Estimates for ideal, clean interfaces

Calculations on the hexagonal MgTe(10-10)/corundum-type Mg4Nb2O9(0001) interface with ML-estimated r2SCAN+rVV10 yield an ideal work of separation of 0.9 J/m2.
Calculations on the NaCl-type ErAs(100)/cubic Ba2MgWO6(100) interface with ML-estimated r2SCAN+rVV10 (remark: this method failed a lab check: work of separation) yield an ideal work of separation of 1.8 J/m2.